Approximate values: calculated results with some random noise added.

Using approximate HSE, we find that the E(-1/0) - E_VBM for the complex formed by Sr replacing La and Y replacing La (Sr_La–Y_La) in A-lanthanum oxide is 0.5 eV.
In this work, the upper bound to the energy barrier for migration in three dimensions for interstitial Al diffusion in hafnium oxide (HfO2) (Pca2_1, polar orthorhombic, q = +3) (remark: 1 of the search's elastic bands or relaxations gave no result, which could hide a lower path) at the approximate r²SCAN level is 3.78 eV.
Based on approximate HSE, the E_CBM - E(0/+2) for the complex formed by F replacing O and Ge replacing La (F_O–Ge_La) in hexagonal lanthanum oxide is estimated at 1.8 eV.
The approximate r2SCAN (Ansatz, on a learned potential's structure, mesh ang: 32) prediction for the segregation energy per point defect of the S-doped Mo Σ3(111) grain boundary (interstitial site 1) is -2.88 eV.
Going by approximate r²SCAN, the migration barrier E_m in the [0 0 1] direction for Ti-vacancy-assisted migration of Ti-site Y in titanium dioxide (TiO2) (P4_2/mnm, rutile, q = -5) (remark: The guest and the vacancy have formal charges of one sign, so they may repel, and be kept together only by the definition) should be about 2.55 eV.
For a system consisting of Hf on Al's site next to O on N's site in wurtzite AlN (P63mc), the approximate PBE0 E(-2/-1) - E_VBM is about 5.58 eV.
Turning to the complex formed by Al on a lattice site and C on a lattice site (Al_Si–C_Si) in c-silicon, the approximate r²SCAN lowest energy found at a separation of 3.85 Å relative to the nearest-neighbor pair (charge state -1) amounts to about 0.69 eV.
With the approximate HSE functional, the metastable E_CBM - E(-4/-3) for the complex formed by O replacing N and a Si-on-N antisite defect (O_N–Si_N) in β-silicon nitride (remark: some electrons of O_N–Si_N(-4) may be the host's own; O_N–Si_N(-4) may not be converged) works out to 0.97 eV.
Our approximate HSE estimate of the E(-1/0) - E_VBM for the complex formed by Cu replacing Ga and S replacing As (Cu_Ga–S_As) in zincblende gallium arsenide is 0.2 eV.
For the E_seg (from bulk Si) for Na_i at the Si0.75Ge0.25/Si(001) heterointerface (2D concentration of 1.69×10¹⁴ atoms per cm²) (remark: the alloy is an ordered stand-in), the approximate r²SCAN value is about -0.2 eV.
Method: approximate r2SCAN+rVV10 with HSE06 band edges; property: band offset VBM(HfSe2) − VBM(PtSeTe); structure: PtSeTe on HfSe2 (remark: unreliable, as it has next to no gap; this method failed a lab check: barrier for holes); value: about -1.36 eV.
With the approximate r²SCAN functional, the (0 0 1) in-plane migration barrier for Br migration by the interstitial mechanism in SnO (P4/nmm, tetragonal, charge +1) works out to 1.4 eV.
Applied to TiO2(110) [P4_2/mnm] covered by Si2N2O(110), approximate r2SCAN+rVV10 with HSE06 band edges gives the band offset VBM(Si2N2O) − VBM(TiO2) as 1.32 eV.
The approximate r2SCAN+rVV10 with HSE06 band edges prediction for the band offset VBM(PtTeS) − VBM(InSe) of monolayer InSe stacked on monolayer PtTeS (remark: this method failed a lab check: barrier for holes) is about -0.13 eV.
Method: approximate r²SCAN; property: lowest energy found at a separation of 4.52 Å relative to the nearest-neighbor pair (charge state 0); structure: the complex formed by F replacing O and Lu replacing Hf (F_O–Lu_Hf) in m-hafnium oxide; value: about 0.38 eV.
